Formula  Symmetry  Functional  Longitudinal sound velocity [km/s]
PrZr2TeSe  Im-3m  ML-r2SCAN  4.53